All values below are estimates from a machine-learned model of what the named method would give, not calculations or measurements. Some random noise has been added.

Applied to La on Ge's site next to Ni on Ge's site in zinc-blende SiGe (F-43m, an ordered alloy), ML-estimated HSE06 gives the binding energy (positive if they attract) (between neutral defects) as 1.4 eV.
Next is the P-Sn pair (P_{Ge}–Sn_{Ge}) in diamond-cubic Ge, where ML-estimated HSE06 puts the binding energy (positive if they attract) (between neutral defects) at about 0.4 eV.
The interstitial trapping energy that ML-estimated HSE06 assigns to one Pt atom in an interstitial position trapped by the Mg2V complex in diamond cubic Si (Fd-3m, cubic) (remark: all defects neutral) is 2.5 eV.
For the complex formed when an interstitial O atom joins a vacant site bordered by two Mg in substitutional positions in Si-I, the interstitial trapping energy (energy before capture minus energy after, neutral charge states throughout) at the ML-estimated HSE06 level of theory is 2.1 eV.
[ML-estimated HSE06] The pair binding energy (> 0 is attractive) for neutral pair from neutral constituents for a N substitutional on Ge paired with a Zn interstitial defect (N_Ge–Zn_i) in zinc-blende SiGe (an ordered alloy) is about 3.1 eV.
